Surrogate-model predictions

Within ML-estimated r2SCAN+rVV10, cubic YB6(111) on a trigonal MgCl2(0001) substrate (remark: this method failed a lab check: work of separation) is found to have a work of separation of 0.21 J/m².

rhombohedral Bi2Te3(0001) on a trigonal Mg4Ta2O9(0001) substrate was studied in ML-estimated r2SCAN+rVV10, where its work of separation equals 0.38 J/m².

bcc Cr(100) on a hexagonal LaSeF(10-10) substrate was studied in ML-estimated r2SCAN+rVV10 (remark: this method failed a lab check: work of separation), where its work of separation equals 0.5 J/m².

wurtzite-stannite Cu2MgSiSe4(010) on a rhombohedral Th3N4(0001) substrate was studied in ML-estimated r2SCAN+rVV10, where its work of separation equals 1.05 J/m².